Output of a DFT surrogate for possibly hypothetical materials (not calculations)

hexagonal Sc₂₅Ta₇Ir₃Ru₂₉ in P6̄2m, #189 / ML-r²SCAN / Im ε_inter at ħω = 3 eV 18.7
triclinic C₁₂H₁₈O₂S in P1̄, #2 / ML-r2SCAN+rVV10 shifted to the HSE06 gap / direct-transition absorption onset at α = 1 × 10⁴ cm⁻¹ 4.93 eV
rhombohedral Sc₂SiTe in R3m, #160 / ML-r²SCAN / Im ε_inter at ħω = 0.5 eV 8.2
monoclinic Nb₂AgGe₂SbS₁₆ in Pc, #7 / ML-r²SCAN / bandgap (r2SCAN, SOC not included) 1.18 eV
Ti3Ta in Pmmn / ML-r²SCAN / electronic DOS at the Fermi energy 1.09 per eV per atom
tetragonal V₃Ir₄ in I4/mmm, #139 / ML-r²SCAN / visible light transmittance of a 10 nm film 9.8 %
orthorhombic Y₃Cu₆Ga₅ in Immm, #71 / ML-r²SCAN / Im ε_inter at ħω = 1.5 eV 21.9
rhombohedral HgGa₄P₄S in R3m, #160 / ML-r²SCAN / estimated dE_g/d ln V -5.56 eV
triclinic C₂₄H₃₀F₈Se₂O₆ in P1̄, #2 / ML-r2SCAN+rVV10 shifted to the HSE06 gap / direct-transition absorption onset at α = 1 × 10⁴ cm⁻¹ 3.81 eV
tetragonal CrS₄ in I4/m, #87 / ML-r²SCAN / average volume per atom 21.2 Å³ per atom
triclinic Y₄₀MgZn₂₈Ga₇ in P1̄, #2 / ML-r²SCAN / maximum Drude plasma frequency 1.94 eV
rhombohedral Ra₄U₂I in R3̄m, #166 / ML-r2SCAN+rVV10 / magnetization 0.005 T